Predictions of a model fitted to DFT for possibly hypothetical materials (not calculations).

ML-r2SCAN run on In3 Y12 Zr1 in P4/mmm finished: 66 component of the elastic stiffness tensor in Voigt notation = 40.2 GPa
ML-r2SCAN run on Ga3 Ti1 V2 in Cmmm finished: 66 component of the elastic stiffness tensor in Voigt notation = 96.3 GPa
ML-r2SCAN run on Co2 Ga1 In1 Mn2 Ti2 in P-4m2 finished: 66 component of the elastic stiffness tensor in Voigt notation = 30.7 GPa
ML-r2SCAN run on Ag2RhGeSi in C2/m finished: 66 component of the elastic stiffness tensor in Voigt notation = 40.0 GPa
ML-r2SCAN run on Ga4 Ge1 Pd1 Sc2 in Amm2 finished: 66 component of the elastic stiffness tensor in Voigt notation = 73.0 GPa
ML-r2SCAN+rVV10 run on Cr1 O6 Sn1 in C2/m finished: 66 component of the elastic stiffness tensor in Voigt notation = 18.8 GPa
ML-r2SCAN run on Co3 P1 Sr1 in P4/nmm finished: 66 component of the elastic stiffness tensor in Voigt notation = 64.0 GPa
ML-r2SCAN run on Be1 Fe1 Mn2 in Imm2 finished: 66 component of the elastic stiffness tensor in Voigt notation = 115.7 GPa
ML-r2SCAN run on Al3 B5 Co6 Ta1 in Pmm2 finished: 66 component of the elastic stiffness tensor in Voigt notation = 150.1 GPa
ML-r2SCAN run on Ba1 Mg3 Y2 in P4/mmm finished: 66 component of the elastic stiffness tensor in Voigt notation = 34.7 GPa
ML-r2SCAN run on In1 Y8 Zn2 in P1 finished: 66 component of the elastic stiffness tensor in Voigt notation = 31.9 GPa
ML-r2SCAN+rVV10 run on As5 Te1 Y6 in C2/m finished: 66 component of the elastic stiffness tensor in Voigt notation = 52.3 GPa
ML-r2SCAN run on As5 Ca4 Fe4 P1 Zn2 in P4/nmm finished: 66 component of the elastic stiffness tensor in Voigt notation = 45.4 GPa
ML-r2SCAN run on CaRhIn6 in P4/mmm finished: 66 component of the elastic stiffness tensor in Voigt notation = 25.3 GPa
ML-r2SCAN run on Ca3 Ge3 N5 in P-1 finished: 66 component of the elastic stiffness tensor in Voigt notation = 56.7 GPa
ML-r2SCAN run on Ag5 Al7 La1 in Imm2 finished: 66 component of the elastic stiffness tensor in Voigt notation = 52.4 GPa
ML-r2SCAN run on In2 Ir1 Sc1 in Cmcm finished: 66 component of the elastic stiffness tensor in Voigt notation = 22.4 GPa
ML-r2SCAN run on Ir3 Pt1 Sn4 Y2 in P-4m2 finished: 66 component of the elastic stiffness tensor in Voigt notation = 36.0 GPa
ML-r2SCAN run on In4 Pt5 Zn1 in P4/mmm finished: 66 component of the elastic stiffness tensor in Voigt notation = 55.3 GPa
ML-r2SCAN run on Ge1 In2 Ir5 in Cmmm finished: 66 component of the elastic stiffness tensor in Voigt notation = 102.0 GPa
ML-r2SCAN+U run on Mn2MoO5 in C2/c finished: 66 component of the elastic stiffness tensor in Voigt notation = 47.7 GPa
ML-r2SCAN run on Ni1 Pd1 Pt2 in P4/mmm finished: 66 component of the elastic stiffness tensor in Voigt notation = 65.3 GPa
ML-r2SCAN run on Au1 In2 Mn2 in Cmc21 finished: 66 component of the elastic stiffness tensor in Voigt notation = 34.5 GPa
ML-r2SCAN run on Bi1 P2 Zr4 in Cmcm finished: 66 component of the elastic stiffness tensor in Voigt notation = 90.1 GPa
ML-r2SCAN run on Ni1 Sb5 Ti10 in I422 finished: 66 component of the elastic stiffness tensor in Voigt notation = 87.3 GPa
ML-r2SCAN run on WFeMn4 in P4/mmm finished: 66 component of the elastic stiffness tensor in Voigt notation = 94.6 GPa
ML-r2SCAN+U run on Ni1 O2 S1 in P1 finished: 66 component of the elastic stiffness tensor in Voigt notation = 22.5 GPa
ML-r2SCAN run on B6 Co2 Ti3 in Cmmm finished: 66 component of the elastic stiffness tensor in Voigt notation = 214.8 GPa
ML-r2SCAN run on Au4 Ba3 Mg1 in P4/mmm finished: 66 component of the elastic stiffness tensor in Voigt notation = 16.8 GPa
ML-r2SCAN run on Ag1 Ge1 Mg2 in P4/mmm finished: 66 component of the elastic stiffness tensor in Voigt notation = 26.0 GPa
ML-r2SCAN+rVV10 run on Cu2 S4 Sn1 in P-42m finished: 66 component of the elastic stiffness tensor in Voigt notation = 26.3 GPa
ML-r2SCAN run on Ca6AgGa5 in Cmmm finished: 66 component of the elastic stiffness tensor in Voigt notation = 12.3 GPa